Properties predicted by machine learning for possibly hypothetical materials (not simulated directly).

Task: estimate the ML-r2SCAN result for Li$_2$SO$_4$·H$_2$O (P2$_1$, No. 4).
Answer: effective mass (holes) 18.4 m₀

Task: estimate the ML-r2SCAN result for Cs$_2$Cu$_2$ThS$_4$ (C2/m, No. 12).
Answer: effective mass (holes) 1.51 m₀

Task: estimate the ML-r²SCAN+rVV10 result for BiSbF8 (P21/m).
Answer: effective mass (holes) 3.6 m₀

Q: What does ML-r2SCAN give for BeAl$_2$SnN$_4$ (Cm, No. 8)?
A: The effective mass (holes) is 1.25 m₀.

Task: estimate the ML-r²SCAN+rVV10 result for BaZnBr$_4$ (Pnna, No. 52).
Answer: effective mass (holes) 3.00 m₀

Q: What does ML-r²SCAN+U give for Sn$_3$Co$_2$Si$_4$O$_{14}$ (Cmc2$_1$, No. 36)?
A: The effective mass (holes) is 8.7 m₀.

Q: What does ML-r2SCAN give for K$_2$Rb$_2$Ba$_2$MgZnSb$_4$ (R3m, No. 160)?
A: The effective mass (holes) is 0.78 m₀.

Q: What does ML-r2SCAN give for YTaF$_8$ (I2$_1$2$_1$2$_1$, No. 24)?
A: The effective mass (holes) is 18.1 m₀.